Surrogate-model predictions

| formula | theory | remark | result |
|---|---|---|---|
| B2 TiRe (100) on C15 YRh2 (111) | surrogate r²SCAN+rVV10 | - | work per unit area to separate the interface into two free surfaces 4.13 J m-2 |
| hexagonal BaAg5 (0001) on tetragonal TiAl3 (101) | surrogate r²SCAN+rVV10 | - | work per unit area to separate the interface into two free surfaces 2.33 J m-2 |
| hexagonal Co (10-11) on δ-NbN (100) | surrogate r²SCAN+rVV10 | - | work per unit area to separate the interface into two free surfaces 2.86 J m-2 |
| orthorhombic YGe3 (010) on cubic ZrMo2 (111) | surrogate r²SCAN+rVV10 | - | work per unit area to separate the interface into two free surfaces 4.41 J m-2 |
| P4/mbm Ta3B2(111) on I4/mcm TlInTe2(110) | surrogate r²SCAN+rVV10 | this method failed a lab check: work of separation | work per unit area to separate the interface into two free surfaces 2.49 J m-2 |
| Sc (0001) on Ca-ended CaZrO3 (010) | surrogate r²SCAN+rVV10 | this method failed a lab check: a work of adhesion's change between two substrates | reversible work per unit area to separate the interface into two free surfaces 1.62 J m-2 |
| α-Pa (110) on D0a TaNi3 (001) | surrogate r²SCAN+rVV10 | - | work per unit area to separate the interface into two free surfaces 4.47 J m-2 |
| cubic NbO (100) on tetragonal Sr2Nb5O9 (001) | surrogate r²SCAN+rVV10 | - | work per unit area to separate the interface into two free surfaces 3.74 J m-2 |
| tetragonal TiAl3 (001) on cubic PtSn2 (110) | surrogate r²SCAN+rVV10 | - | work per unit area to separate the interface into two free surfaces 2.3 J m-2 |
| cubic KCl (110) on rhombohedral RbLuSe2 (10-14) | surrogate r²SCAN+rVV10 | - | work per unit area to separate the interface into two free surfaces 0.32 J m-2 |
| tetragonal YSi2 (001) on orthorhombic Ir2Si (001) | surrogate r²SCAN+rVV10 | - | work per unit area to separate the interface into two free surfaces 4.12 J m-2 |
| Pnma BaCO3(001) on R-3m NiCl2(0001) | surrogate r²SCAN+rVV10 | - | work per unit area to separate the interface into two free surfaces 0.31 J m-2 |